Machine-learning estimates, not calculations

Compound & Theory & Remark & Work of separation per unit area [J/m²] \\
\hline
Im-3m Cs(110) on Fm-3m ScN(100) & ML-r²SCAN+rVV10 & this method failed a lab check: work of separation & 0.37 \\